Estimates, from a fitted model

Columns: ML-estimated bandgap [eV]; ML-estimated Debye temperature [K]; ML-estimated formation enthalpy [eV/atom]; ML-estimated shear modulus [GPa]
Y₃NbTa₂O₁₂: 4.51 460 -3.55 74
Ni₂La₀.₀₆B₁.₉₄O₅: 4.08 640 -2.06 73
Y₀.₁₅Sc₁.₈₅Ge₂S₇: 2.36 310 -1.21 22.6
RbTmSe₂: 3.19 220 -1.96 25.2
BaGe₀.₄Si₁.₆: 1.08 290 -0.52 27.6
BaCo₀.₉₇Zn₀.₀₃SO: 1.31 280 -1.84 32.5
DySn₅Te₈: 0.24 170 -0.47 19.4
KTa₀.₂Nb₀.₈O₃: 3.24 440 -2.80 61
Y(AgS)3: 1.80 220 -0.93 21.1
Li₀.₁Co₀.₉O: 2.22 510 -1.37 67
CsErGeS₄: 3.19 200 -1.49 14.4
CaH₆N₂O₇: 4.29 340 -0.97 12.1
F-43m V4GeTe4S4: 0.10 260 -0.73 28.2
Sr2PN2.9O0.1: 3.48 430 -1.29 54
Zn₃As₁.₇₉P₀.₂₁: 0.97 280 -0.28 31.2
Cd0.5Ba0.5Cu2GeSe4: 1.56 230 -0.61 23.1